{"compound": "BaTiSi3O9 (0001) deposited on CrB (010)", "method": "ML-r²SCAN+rVV10", "remark": "this method failed a lab check", "ideal work of separation (W_sep) [J/m²]": 2.62}
{"compound": "Zr3Al3C5 (0001) deposited on SrCaSn (001)", "method": "ML-r²SCAN+rVV10", "remark": "this method failed a lab check", "ideal work of separation (W_sep) [J/m²]": 1.37}
{"compound": "Bi2Te2S (0001) deposited on Ca2Si (001)", "method": "ML-r²SCAN+rVV10", "remark": "this method failed a lab check", "ideal work of separation (W_sep) [J/m²]": 0.87}
{"compound": "RuAl2 (111) deposited on NaN3 (11-20), lattice match 2", "method": "ML-r²SCAN+rVV10", "remark": "this method failed a lab check", "ideal work of separation (W_sep) [J/m²]": 0.68}
{"compound": "Ta2C (0001) deposited on TaSb2 (10-1)", "method": "ML-r²SCAN+rVV10", "remark": "this method failed a lab check", "ideal work of separation (W_sep) [J/m²]": 2.82}
{"compound": "Pm-3m Ca3SnO(110) on Pnma GeSe(001)", "method": "ML-r²SCAN+rVV10", "remark": "this method failed a lab check", "ideal work of separation (W_sep) [J/m²]": 1.08}
{"compound": "I4/mcm RbN3(100) on R-3m Bi2GeTe4(0001)", "method": "ML-r²SCAN+rVV10", "remark": "this method failed a lab check", "ideal work of separation (W_sep) [J/m²]": 0.22}
{"compound": "C2/m TiO(001) on I-42d AgGaS2(101)", "method": "ML-r²SCAN+rVV10", "remark": "this method failed a lab check", "ideal work of separation (W_sep) [J/m²]": 1.85}
{"compound": "RbBr (100) deposited on La2Si2O7 (011)", "method": "ML-r²SCAN+rVV10", "remark": "this method failed a lab check", "ideal work of separation (W_sep) [J/m²]": 0.57}
{"compound": "RuO2 (110) deposited on ScVO4 (110), lattice match 2", "method": "ML-r²SCAN+rVV10", "remark": "this method failed a lab check", "ideal work of separation (W_sep) [J/m²]": 1.21}
{"compound": "CuBS2 (101) deposited on ThNiSn (110)", "method": "ML-r²SCAN+rVV10", "remark": "this method failed a lab check", "ideal work of separation (W_sep) [J/m²]": 1.85}
{"compound": "Ag3Sn (100) deposited on RuAl (110)", "method": "ML-r²SCAN+rVV10", "remark": "this method failed a lab check", "ideal work of separation (W_sep) [J/m²]": 2.83}
{"compound": "Fm-3m ScSe(100) on I4/mcm Hf2Si(101)", "method": "ML-r²SCAN+rVV10", "remark": "this method failed a lab check", "ideal work of separation (W_sep) [J/m²]": 1.78}
{"compound": "α-W (110) deposited on SnO2 (100)", "method": "ML-r²SCAN+rVV10", "remark": "this method failed a lab check", "ideal work of separation (W_sep) [J/m²]": 3.77}
{"compound": "PdSb2 (110) deposited on SnSb2Te4 (0001)", "method": "ML-r²SCAN+rVV10", "remark": "this method failed a lab check", "ideal work of separation (W_sep) [J/m²]": 0.55}
{"compound": "ZnTe (110) deposited on KI (110)", "method": "ML-r²SCAN+rVV10", "remark": "this method failed a lab check", "ideal work of separation (W_sep) [J/m²]": 0.24}
{"compound": "Ga (001) deposited on TmMg (100)", "method": "ML-r²SCAN+rVV10", "remark": "this method failed a lab check", "ideal work of separation (W_sep) [J/m²]": 2.96}
{"compound": "WSi2 (001) deposited on VRh3 (111)", "method": "ML-r²SCAN+rVV10", "remark": "this method failed a lab check", "ideal work of separation (W_sep) [J/m²]": 4.99}
{"compound": "RbIO3 (11-20) deposited on YNiSb (110)", "method": "ML-r²SCAN+rVV10", "remark": "this method failed a lab check", "ideal work of separation (W_sep) [J/m²]": 1.50}
{"compound": "BeO (11-20) deposited on InSe (0001) (P6_3/mmc)", "method": "ML-r²SCAN+rVV10", "remark": "this method failed a lab check", "ideal work of separation (W_sep) [J/m²]": 0.28}
{"compound": "SiGe (110) deposited on InP (110)", "method": "ML-r²SCAN+rVV10", "remark": "this method failed a lab check", "ideal work of separation (W_sep) [J/m²]": 2.03}
{"compound": "Fm-3m HfN(100) on Pnma YAlO3(110)", "method": "ML-r²SCAN+rVV10", "remark": "this method failed a lab check", "ideal work of separation (W_sep) [J/m²]": 1.79}
{"compound": "P63/mmc Zr(0001) on Fm-3m HfN(100)", "method": "ML-r²SCAN+rVV10", "remark": "this method failed a lab check", "ideal work of separation (W_sep) [J/m²]": 3.06}
{"compound": "CsS (101) deposited on SrCuAs (10-10)", "method": "ML-r²SCAN+rVV10", "remark": "this method failed a lab check", "ideal work of separation (W_sep) [J/m²]": 0.60}
{"compound": "Sb2Te (0001) deposited on SrO (100)", "method": "ML-r²SCAN+rVV10", "remark": "this method failed a lab check", "ideal work of separation (W_sep) [J/m²]": 0.35}
{"compound": "ThTe (110) deposited on Ag2BaSnS4 (010)", "method": "ML-r²SCAN+rVV10", "remark": "this method failed a lab check", "ideal work of separation (W_sep) [J/m²]": 1.46}
{"compound": "MgB2 (0001) deposited on CaHBr (001)", "method": "ML-r²SCAN+rVV10", "remark": "this method failed a lab check", "ideal work of separation (W_sep) [J/m²]": 0.28}
{"compound": "ZnSe (110) deposited on LaSn3 (110)", "method": "ML-r²SCAN+rVV10", "remark": "this method failed a lab check", "ideal work of separation (W_sep) [J/m²]": 0.87}
{"compound": "Pt3Ge (112) deposited on Cu (111), lattice match 3", "method": "ML-r²SCAN+rVV10", "remark": "this method failed a lab check", "ideal work of separation (W_sep) [J/m²]": 3.26}
{"compound": "P63/mmc MnAs(10-10) on Fm-3m BaO(100)", "method": "ML-r²SCAN+rVV10", "remark": "this method failed a lab check", "ideal work of separation (W_sep) [J/m²]": 0.45}
{"compound": "Pd (100) deposited on InAs (111)B", "method": "ML-r²SCAN+rVV10", "remark": "this method failed a lab check", "ideal work of separation (W_sep) [J/m²]": 3.09}
{"compound": "NbPd3 (001) deposited on Cu2HgGeS4 (001)", "method": "ML-r²SCAN+rVV10", "remark": "this method failed a lab check", "ideal work of separation (W_sep) [J/m²]": 2.64}